Y3BSb (Cmcm) by ML-r2SCAN meta-GGA => unscreened plasma frequency 2.08 eV
Ge2MoB6 (Fm-3m) by ML-r2SCAN meta-GGA => unscreened plasma frequency 5.31 eV
BaCaHf2Mg20 (Cm) by ML-r2SCAN meta-GGA => unscreened plasma frequency 2.59 eV
orthorhombic HfPd₂Zn₂ (Pmmn, No. 59) by ML-r2SCAN meta-GGA => unscreened plasma frequency 4.31 eV
Mn2Co4AlSi (I41/amd) by ML-r2SCAN meta-GGA => unscreened plasma frequency 3.65 eV
monoclinic ordered Sr₄ZnIn₃.₅Ga₀.₅ (C2/m, No. 12) by ML-r2SCAN meta-GGA => unscreened plasma frequency 2.43 eV
tetragonal MgNi₄Cu₃ (P4/mmm, No. 123) by ML-r2SCAN meta-GGA => unscreened plasma frequency 4.77 eV
Ca7Ti28Se2S6 (P-6m2) by ML-r2SCAN meta-GGA => unscreened plasma frequency 1.65 eV
rhombohedral ScNbAl₅SnRu₇ (R3, No. 146) by ML-r2SCAN meta-GGA => unscreened plasma frequency 3.14 eV
YCuAuSi2 (I-4m2) by ML-r2SCAN meta-GGA => unscreened plasma frequency 4.82 eV
BaLi3Sc4PtRh3 (R3) by ML-r2SCAN meta-GGA => unscreened plasma frequency 2.49 eV
monoclinic Sr₃Ag₃Al (C2/m, No. 12) by ML-r2SCAN meta-GGA => unscreened plasma frequency 2.82 eV
tetragonal Ca₅Mg₄Rh₄ (I4/m, No. 87) by ML-r2SCAN meta-GGA => unscreened plasma frequency 3.10 eV
trigonal MoRu (P3̄m1, No. 164) by ML-r2SCAN meta-GGA => ħω_p (r²SCAN) 6.08 eV
orthorhombic ZrAl₁₆Zn₃Pt (Amm2, No. 38) by ML-r2SCAN meta-GGA => unscreened plasma frequency 4.82 eV
hexagonal Ti₄AuAlC₂ (P6̄m2, No. 187) by ML-r2SCAN meta-GGA => unscreened plasma frequency 3.41 eV
BaAuSn2P (Imm2) by ML-r2SCAN meta-GGA => unscreened plasma frequency 3.70 eV
monoclinic SrNb₅Se₈ (C2/m, No. 12) by ML-r2SCAN meta-GGA => unscreened plasma frequency 1.58 eV
hexagonal Ir₂Ga₃ (P6₃/mmc, No. 194) by ML-r2SCAN meta-GGA => unscreened plasma frequency 5.54 eV
TiZnNi2 (P4/mmm) by ML-r2SCAN meta-GGA => unscreened plasma frequency 4.90 eV
cubic MgIrZn₂ (Fm3̄m, No. 225) by ML-r2SCAN meta-GGA => unscreened plasma frequency 7.03 eV
monoclinic La₃Au₃Al (C2/m, No. 12) by ML-r2SCAN meta-GGA => unscreened plasma frequency 2.60 eV
trigonal TaNbMo₄Rh₅ (P3, No. 143) by ML-r2SCAN meta-GGA => unscreened plasma frequency 4.42 eV
tetragonal ZrIr₂Al₇ (I4/mmm, No. 139) by ML-r2SCAN meta-GGA => unscreened plasma frequency 4.39 eV
ErNiGa4 (Cmcm) by ML-r²SCAN, from the Fermi surface => ⟨ωp⟩ 4.79 eV
Ca3ZrIn7Ag3Pd5 (P4/mmm) by ML-r2SCAN meta-GGA => unscreened plasma frequency 4.22 eV
hexagonal LaCa₃Rh (P6₃/mmc, No. 194) by ML-r2SCAN meta-GGA => unscreened plasma frequency 2.13 eV
orthorhombic Ta₂Sn₃ (Cmce, No. 64) by ML-r2SCAN meta-GGA => unscreened plasma frequency 2.83 eV
tetragonal LaY₄Pt₅ (P4/mmm, No. 123) by ML-r2SCAN meta-GGA => unscreened plasma frequency 5.59 eV
monoclinic Y₄C₂BiP (C2/m, No. 12) by ML-r2SCAN meta-GGA => unscreened plasma frequency 3.03 eV
rhombohedral Sc₄Pt₂AuZn (R3̄m, No. 166) by ML-r2SCAN meta-GGA => unscreened plasma frequency 4.74 eV
tetragonal ZrNi₁₄Pd (P4/mmm, No. 123) by ML-r2SCAN meta-GGA => unscreened plasma frequency 3.79 eV